compound; space group; functional; result
Mn-Pt-Al compound MnPt₄Al₃; #12; ML-r²SCAN; elastic modulus 167 GPa
TlErS₂(0001) [R3̄m] deposited on Li₃P(0001) [P6₃/mmc]; -; ML-r²SCAN+rVV10; interface dipole barrier 0.57 eV